Surrogate-model predictions

With ML-predicted r2SCAN+rVV10, we obtain for a cubic YMg(100)/cubic C(100) junction (remark: this method failed a lab check: work of separation) a W_sep of 5.4 J m⁻². With ML-predicted r2SCAN+rVV10, we obtain for an orthorhombic Nb2B3(010)/hexagonal ScB2(0001) junction a W_sep of 5.5 J m⁻². Calculations on a cubic RbF(100)/tetragonal LaOF(100) junction with ML-predicted r2SCAN+rVV10 yield a W_sep of 0.8 J m⁻². With ML-predicted r2SCAN+rVV10, we obtain for P63/mmc NbSe2(0001) on Ima2 Sr2In2O5(100) (remark: this method failed a lab check: work of separation) a W_sep of 0.8 J m⁻². With ML-predicted r2SCAN+rVV10, we obtain for Pm-3m Ni3Si(100) on Im-3m Nb(110) a W_sep of 5.1 J m⁻². With ML-predicted r2SCAN+rVV10, we obtain for a B2 HoRh(111)/tetragonal TaO2(100) junction a W_sep of 2.2 J m⁻². Calculations on an α-Ti3AlC2(0001)/ε-ZnO2H2(001) junction with ML-predicted r2SCAN+rVV10 (remark: this method failed a lab check: work of separation) yield a W_sep of 3 J m⁻². With ML-predicted r2SCAN+rVV10, we obtain for a tetragonal HfSiS(001)/cubic BaZrO3(110) junction (remark: this method failed a lab check: work of separation) a W_sep of 0.9 J m⁻². Calculations on Pm-3n Nb3Au(110) on P63/mmc Cd(10-10) with ML-predicted r2SCAN+rVV10 yield a W_sep of 2.9 J m⁻². Calculations on a bcc W(111)/antifluorite Ir2P(111) junction with ML-predicted r2SCAN+rVV10 yield a W_sep of 4.5 J m⁻². With ML-predicted r2SCAN+rVV10, we obtain for Pnma TiSi(001) on I4/mmm Ca4P2O(110) (remark: this method failed a lab check: work of separation) a W_sep of 1.1 J m⁻². With ML-predicted r2SCAN+rVV10, we obtain for a tetragonal CdZnTe2(100) [zincblende (110)]/tetragonal SrHBr(001) junction a W_sep of 0.2 J m⁻².